All results below come from a machine-learned surrogate that estimates what the named method would give; none is a calculation or measurement. Some random noise has been added.

For Cu(111) on B-ended NbB2(0001) (aluminium diboride structure) with N at an areal density of 13.4 nm^-2 where the two meet (remark: not checked against measurements), ML-estimated r2SCAN gives the work of separation (relaxed separated slabs minus the joined interface, per unit area, with the impurity on its preferred side) as 0.0 J/m².
For delafossite-type PdCoO2(01-12) covered first with 6.8 S atoms per square nanometre and then with Pt(111) (remark: this method has passed no lab check, and failed one on pairs that react), the relaxed separation work expected from ML-estimated r2SCAN+rVV10 is about 0.7 J/m2.
The work of separation (relaxed separated slabs minus the joined interface, per unit area, with the impurity on its preferred side) for Ag(001) bonded to tungsten carbide-type TaN(10-10) with an amount of Ti equivalent to 0.55 ML in between (remark: this method has passed no lab check, and failed one on pairs that react), according to ML-estimated r2SCAN+rVV10, is 2.88 J/m².
Question: For Ag(001)/Ti-ended Ti2SC(0001) (211 MAX structure) with O impurities at 1.2e15 cm⁻² between film and substrate (remark: this method has passed no lab check, and failed one on pairs that react), what is the work of adhesion (energy per area to part the interface into relaxed surfaces, leaving the impurity where the energy is lower) in ML-estimated r2SCAN+rVV10? Answer: 1.0 J/m2.
Note that the ML-estimated r2SCAN+rVV10 separation energy per unit area (after relaxation, impurity kept on the side that minimizes the energy) for an overlayer of Sn(100) on TaSi2(10-11) (C40 structure) with 0.92 ML of Mn at the buried interface (remark: this method has passed no lab check, and failed one on pairs that react) is about 2.53 J/m².
Evaluating the relaxed work of separation for Au(111)/RuO2(110) (rutile structure) with Cl at 6.0 atoms per nm² between film and substrate (remark: not checked against measurements) with ML-estimated r2SCAN gives 0.7 J/m2.
The ML-estimated r2SCAN relaxed work of separation for the Cr(110)/KCl(110) (rock salt structure) boundary decorated with O at 12.7 atoms per nm² (remark: not checked against measurements) is 0.4 J/m2.
